Estimated by a model fitted to DFT

| Crystal | Symmetry | System | Functional | Result |
|---|---|---|---|---|
| α-quartz SiO2 | - | one H atom in an interstitial position paired with P on the Si sublattice at nearest-neighbour distance | ML-HSE06 | neutral complex dissociation energy 4.17 eV |
| monoclinic ZrO2 | - | Mg in place of one Zr atom paired with an extra, interstitial Be atom | surrogate HSE06 | binding energy (positive if they attract) (between neutral defects) 7.49 eV |
| germanium | - | N_Ge-Cu_i complex | ML-HSE06 | pair binding energy at total charge 0 1.11 eV |
| bixbyite In2O3 | Ia-3 | complex of substitutional As on the In site and substitutional Al on the In site at nearest-neighbour separation | estimated HSE06 | binding energy (positive if they attract) (Al_In(0) + As_In(+2) → Al_In–As_In(+2)) 0.2 eV |
| wurtzite AlN | - | Be on Al's site next to interstitial Na | ML-HSE06 | complex binding energy, Be_Al(0) + Na_i(+1) → Be_Al–Na_i(+1) 0.49 eV |
| wurtzite GaN | - | zinc replacing a gallium atom next to an extra, interstitial oxygen atom | estimated HSE06 | pair binding energy for a Fermi level at mid-gap 0.16 eV |
| zinc-blende CdTe | F-43m | Ag_Cd-Te_i pair | ML-estimated HSE06 | binding energy evaluated at the valence band's top 0.7 eV |
| rock-salt MgO | - | hafnium at a magnesium site next to a Mn_i interstitial | estimated HSE06 | neutral complex dissociation energy 1 eV |
| HfZrO4 | Pc | nearest-neighbour pair of Be on the Hf sublattice and Si at a site normally held by Hf, an ordered alloy | ML-estimated HSE06 | charge-neutral pair binding energy 1.3 eV |
| wurtzite ZnO | P63mc | complex of a B atom occupying a Zn site and Hf replacing a Zn atom | ML-estimated HSE06 | pair binding energy (B_Zn(+1) + Hf_Zn(+2) → B_Zn–Hf_Zn(+3)) -0.59 eV |
| θ-Al2O3 | C2/m | interstitial Fe atom in the first coordination shell of an extra Cl atom between lattice sites | ML-HSE06 | binding energy when E_F lies at mid-gap 0.67 eV |
| 4H-SiC | - | Ti_Si-Y_C complex | estimated HSE06 | Fermi-level-dependent binding energy at the valence band's top 1.05 eV |
| zinc-blende GaP | - | complex of Se on the P site and Ti at a Ga site | ML-estimated HSE06 | binding energy for Se_P(+1) + Ti_Ga(+1) → Se_P–Ti_Ga(+2) -0.39 eV |
| hafnon, HfSiO4 | - | Ge_Hf-Si_Hf complex | ML-predicted HSE06 | association energy for Ge_Hf(0) + Si_Hf(0) → Ge_Hf–Si_Hf(0) 0.29 eV |
| rhombohedral perovskite LaAlO3 | - | C on La's site next to C on O's site | surrogate HSE06 | binding energy of the complex formed via C_La(-3) + C_O(-2) → C_La–C_O(-5) 1.07 eV |
| bulk 2H-WS2 | - | S vacancy next to interstitial O | ML-estimated HSE06 | binding energy associated with v_S(0) + O_i(-2) → v_S–O_i(-2) 1.24 eV |